# Output of a DFT surrogate for real and hypothetical materials

We ran ML-r²SCAN on ScInN2 in #33 and found that its Debye temperature θD is 420 K.
When Ba2UO2(AsO4)2 in P-1 is calculated with ML-r²SCAN, the Debye temperature θD is 257 K.
When Ga6P3Ir4Pt in #38 is calculated with ML-r²SCAN, the Debye temperature θD is 335 K.
We ran ML-r²SCAN+rVV10 on Ni5Sn6Sb3CSe5 in #139 and found that its Debye temperature θD is 282 K.
When TbMnO3 in #2 is calculated with ML-r²SCAN+U, the Debye temperature θD is 478 K.
We ran ML-r²SCAN+rVV10 on Y5PdRh4 in I4/m and found that its Debye temperature θD is 256 K.
When Sc5Te4 in #166 is calculated with ML-r²SCAN, the Debye temperature θD is 258 K.
We ran ML-r²SCAN on Li3Sb in #25 and found that its Debye temperature θD is 336 K.